Al12Tl10In8O45 (P2) was studied in ML-HSE06, where its predicted band gap equals 2.25 eV.